Machine-learning estimates, not calculations

| compound | case | theory | binding energy with the Fermi level at the valence band's top [eV] |
|---|---|---|---|
| diamond | Be_C-Zn_C pair | surrogate HSE06 | 5.12 |